Values estimated by a neural network

InAlN2 [Pmc21], Mg on Al's site
functional: ML-r2SCAN with HSE06 band edges
remark: further charges may be stable
transition level above valence band (0/-1): 0.42 eV